Output of a DFT surrogate for materials that may not exist:

trigonal Ba$_4$Rh$_2$Pd in #144 / ML-r2SCAN / bare Drude plasma energy: 1.64 eV
AgVSiO5 in C2/c / ML-r2SCAN / predicted lowest direct energy gap with spin–orbit effects: 1.01 eV
SrBiO$_3$(010) with a Co$_2$FeAl(111) overlayer, fit 2 / ML-r2SCAN+rVV10 with HSE06 band edges (remark: this method failed a lab check) / hole barrier height: 1.15 eV
orthorhombic BiIn$_2$NbO$_8$ in #65, at a temperature of 300 K / ML-r2SCAN / median heat-carrier speed: 3.09 km s⁻¹
tetragonal Ga$_4$AlSb$_5$ in #118 / ML-r2SCAN and r2SCAN+rVV10 / below-gap reflectance: 0.337
La2Mg2Cu in Pnna / ML-r2SCAN / density of electronic states at ε$_F$: 0.82 per eV per atom
rhombohedral Co$_3$Al$_2$Si$_3$ in #160 / ML-r2SCAN / cohesive energy of the solid: 4.85 eV per atom
tetragonal LiCa$_3$La$_3$Mg$_6$Ir$_8$Te$_6$ in #129 / ML-PBEsol / E: 96 GPa